compound & symmetry & theory & unscreened Drude plasma frequency ħω_p [eV] \\
\hline
Y2FeSb4IrPd & Pmmm & ML-r2SCAN meta-GGA & 2.66 \\